Machine-learning estimates, not calculations

HfZrO4 (Pc), Si-on-Hf substitution paired with C occupying one Zr site at nearest-neighbour distance, an ordered alloy; ML-predicted HSE06; binding energy of the -4 complex 1 eV
crystalline InGaZnO4, with Ga and Zn ordered in rows, Al on Ga's site next to interstitial Fe; surrogate HSE06; binding energy evaluated at the valence band's top 0.04 eV